# Predictions of a model fitted to DFT for known or invented materials (not simulated directly)

P63mc InN (11-20) deposited on Fddd Sc2Se3 (001) was studied in ML-r²SCAN+rVV10 (remark: this method failed a lab check), where its work of separation (WoS) equals 1.14 J/m2.
Li2TaSbO6 in R3, rhombohedral was studied in ML-r²SCAN+U (remark: without LO-TO splitting), where its highest Γ-point phonon frequency equals 855 cm⁻¹.
Within ML-DFT-r2SCAN, amorphous Sr68Si32 oxynitride with 7% N (remark: a learned potential made the glass) is found to have an estimated gap with tail states of 3.06 eV.
Within ML-DFT-r2SCAN, ZrRuSi on a Ge (111) substrate is found to have an interfacial energy γ of 0.78 J/m2.
Within ML-DFT-r2SCAN, Tc2Ge(110) in I4/mmm, tetragonal is found to have an electron work function of 4.59 eV.
Within ML-r²SCAN with HSE06's shift, amorphous Zn66Sc34 oxide (remark: a learned potential made the glass; this method failed a lab check) is found to have an estimated Tauc optical gap of 3.40 eV.
Within ML-r²SCAN+rVV10, Mg3CdSe4 in P-43m is found to have an estimated band-gap energy of 2.60 eV.
Within ML-r²SCANh, CsTaS5 in P21/c, monoclinic is found to have an estimated band-gap energy of 2.45 eV.
K on a diamond (001) substrate was studied in ML-r²SCAN with HSE06 band edges (remark: this method failed a lab check), where its barrier height ΦBn equals 3.95 eV.
Within ML-DFT-r2SCAN, As2O5(210) in Fm-3m, cubic is found to have a valence band maximum below the vacuum level of 8.12 eV.
the Pnma CaTiO3 (010)/F-43m BN (100) interface was studied in ML-r²SCAN+rVV10 with HSE06 band edges, where its hole barrier from CaTiO3 into BN equals -1.86 eV.
Cu2Hg3Pd4O12(101) in Pca21, orthorhombic was studied in ML-DFT-r2SCAN, where its valence band maximum below the vacuum level equals 5.71 eV.